Machine-learning estimates, not calculations

ML-estimated hybrid DFT (HSE06) run on monoclinic HfO2 in P21/c, vacancy of Hf next to a vacancy of Hf (remark: shallow levels aren't counted) finished: (−3/−4) defect level above the top of the valence band = 2.26 eV
estimated hybrid DFT (HSE06) run on aluminium nitride (AlN), Fe_i-Mn_i pair (remark: shallow levels aren't counted) finished: (+4/+3) defect level above the top of the valence band = 0.42 eV